Surrogate-model predictions for real and hypothetical materials:

[ML-r²SCAN] V5MoCr4 [P4/mmm]: permittivity at 633 nm (ε1) = 12.5